Values estimated by a neural network for possibly hypothetical materials (not simulated directly):

ScCo3SiC (space group P6/mmm) by ML-DFT (r2SCAN) → smallest principal plasma frequency 2.3 eV
Tb5Th (space group Cmmm) by ML-DFT (r2SCAN) → smallest principal plasma frequency 3.0 eV
Ti3NiPd2In2Ga (space group Amm2) by ML-DFT (r2SCAN) → smallest principal plasma frequency 0.7 eV
LaTiCo3 (space group P6_3/mmc) by ML-DFT (r2SCAN) → smallest principal plasma frequency 1.7 eV
Zn4Ga2PN (space group P-3m1) by ML-DFT (r2SCAN) → smallest principal plasma frequency 1.9 eV
BaY3Zn3B2Rh3 (space group I4/mmm) by ML-DFT (r2SCAN) → smallest principal plasma frequency 2.4 eV
Co3PdAs4 (space group Pm) by ML-DFT (r2SCAN) → smallest principal plasma frequency 3.0 eV
LaGdNi5Sn2 (space group P4/mmm) by ML-DFT (r2SCAN) → smallest principal plasma frequency 2.7 eV
Hf5Sc3Ti3Ga6Ag12Sn (space group P2_1/m) by ML-DFT (r2SCAN) → smallest principal plasma frequency 1.5 eV
Nb12Rh3Ir (space group Pmmm) by ML-DFT (r2SCAN) → smallest principal plasma frequency 3.2 eV
Ta3V5Ni9Ir4Ru (space group P-31m) by ML-DFT (r2SCAN) → smallest principal plasma frequency 1.9 eV
CaY3Au4 (space group P4/mmm) by ML-DFT (r2SCAN) → smallest principal plasma frequency 5.1 eV
Ca2LaCu2 (space group P4/mbm) by ML-DFT (r2SCAN) → smallest principal plasma frequency 2.4 eV
Ca3AgZn3 (space group P21/m) by ML-DFT (r2SCAN) → smallest principal plasma frequency 2.9 eV
Mn2CoSi3 (space group P3) by ML-DFT (r2SCAN) → smallest principal plasma frequency 1.4 eV
Pu3NpRu2O7F9 (space group Cmmm) by ML-r²SCAN+U → smallest principal plasma frequency 0.1 eV